Values estimated by a neural network

ML-r2SCAN gives the (001) surface of HfZrO4 (P4/nbm) a surface energy of 1.36 J m-2.
ML-r2SCAN predicts that Ta$_{3}$W$_{2}$Ir(103) (No. 123) has a surface energy of 2.88 J m-2.